Machine-learning estimates, not calculations

{"compound": "cubic HfO2(110)/cubic Li2S(110)", "method": "ML-predicted r²SCAN+rVV10", "W_sep [J m⁻²]": 1}
{"compound": "cubic Pd3Sn(100)/rhombohedral LaCuO3(01-12)", "method": "ML-predicted r²SCAN+rVV10", "W_sep [J m⁻²]": 2.8}
{"compound": "cubic BaNbO3(100)/hexagonal Cr2AlC(10-10)", "method": "ML-predicted r²SCAN+rVV10", "W_sep [J m⁻²]": 1.8}
{"compound": "hexagonal MoN(11-20)/orthorhombic Ag2SO4(001)", "method": "ML-predicted r²SCAN+rVV10", "remark": "this method failed a lab check: work of separation", "W_sep [J m⁻²]": 1.9}
{"compound": "cubic PtAl(110)/cubic InAs(110)", "method": "ML-predicted r²SCAN+rVV10", "remark": "this method failed a lab check: work of separation", "W_sep [J m⁻²]": 1.7}
{"compound": "rhombohedral NaNO3(0001)/monoclinic ZnSiO3(100)", "method": "ML-predicted r²SCAN+rVV10", "W_sep [J m⁻²]": 0.5}
{"compound": "tetragonal SrWO4(101)/tetragonal NbBO4(100)", "method": "ML-predicted r²SCAN+rVV10", "W_sep [J m⁻²]": 0.7}
{"compound": "tetragonal TiAl(101)/hexagonal Ti(10-10)", "method": "ML-predicted r²SCAN+rVV10", "W_sep [J m⁻²]": 3.9}
{"compound": "Fm-3m Ag(110) on I4/mmm Rb2CaH4(001)", "method": "ML-predicted r²SCAN+rVV10", "remark": "this method failed a lab check: work of separation", "W_sep [J m⁻²]": 0.7}
{"compound": "hexagonal Pt2Si3(0001)/orthorhombic ZrGe2(001)", "method": "ML-predicted r²SCAN+rVV10", "W_sep [J m⁻²]": 2.4}
{"compound": "hexagonal Zr(0001)/tetragonal In(101)", "method": "ML-predicted r²SCAN+rVV10", "W_sep [J m⁻²]": 2.8}
{"compound": "P63mc AlN(10-10) on C2/c LuNbO4(110)", "method": "ML-predicted r²SCAN+rVV10", "W_sep [J m⁻²]": 2}
{"compound": "tetragonal W5Si3(101)/rhombohedral GaF3(01-12)", "method": "ML-predicted r²SCAN+rVV10", "remark": "this method failed a lab check: work of separation", "W_sep [J m⁻²]": 1.3}
{"compound": "orthorhombic TiGe2(111)/orthorhombic BaNb2O6(001)", "method": "ML-predicted r²SCAN+rVV10", "remark": "this method failed a lab check: work of separation", "W_sep [J m⁻²]": 0.7}
{"compound": "Fm-3m NbN(100) on Pm-3n Cr3Si(100)", "method": "ML-predicted r²SCAN+rVV10", "W_sep [J m⁻²]": 4}
{"compound": "orthorhombic BiCuS2(001)/monoclinic TaON(111)", "method": "ML-predicted r²SCAN+rVV10", "W_sep [J m⁻²]": 0.8}